ML estimates for known or invented materials.

[an ML model of a learned potential] melt-quenched amorphous Si0.71Mg0.24Al0.05O1.735: density = 2.37 g/cm³
[an ML model of a learned potential] melt-quenched amorphous Ga0.58Ta0.23Sr0.19O1.635: density = 5.21 g/cm³
[an ML model of a learned potential] melt-quenched amorphous SiLaYOxNy (Si:La:Y = 86:8:6, O:N = 69:31): density = 3.09 g/cm³
[an ML model of a learned potential] amorphous Ge12Si16Te63Sb9: density = 4.92 g/cm³
[an ML model of a learned potential] melt-quenched amorphous SiTiOxNy (Si:Ti = 91:9, O:N = 70:30): density = 2.59 g/cm³
[an ML model of a learned potential] melt-quenched amorphous As19Ge16Se52Te13: density = 4.33 g/cm³
[an ML model of a learned potential] amorphous Sb85Er15 oxynitride with 20% N: density = 5.31 g/cm³
[an ML model of a learned potential] melt-quenched amorphous As14Ge26Sb6Te54: density = 5.32 g/cm³
[an ML model of a learned potential] amorphous Te16Si14Se70: density = 4.02 g/cm³
[an ML model of a learned potential] melt-quenched amorphous Si0.7Ta0.18Sr0.12O1.97: density = 3.45 g/cm³
[an ML model of a learned potential] amorphous Te55Se45: density = 5.18 g/cm³
[an ML model of a learned potential] amorphous Si34Sc32Al24Y10 oxynitride with 28% N: density = 3.42 g/cm³
[an ML model of a learned potential] amorphous 98SiO2·2La2O3: density = 2.33 g/cm³
[an ML model of a learned potential] amorphous Se42Sb58: density = 5.62 g/cm³
[an ML model of a learned potential] amorphous Ga12Se88: density = 4.22 g/cm³
[an ML model of a learned potential] amorphous Ge52Te48: density = 5.38 g/cm³